Values estimated by a neural network for materials that may not exist:

1. ordered SrTe0.75S0.25 in No. 13: ML-r2SCAN and r2SCAN+rVV10 high-frequency dielectric constant ε∞ 5.14